A fitted model's guesses for materials that may not exist (not first-principles results)

ML-r2SCAN+rVV10 shifted to the HSE06 gap predicts that C₁₂H₁₂DyKO₁₂ (C222₁, no. 20) has an onset of direct absorption at 1 per μm of 4.47 eV. ML-r²SCAN predicts that Cu₂In₆Sn (P2, no. 3) has a universal anisotropy index of 0.42.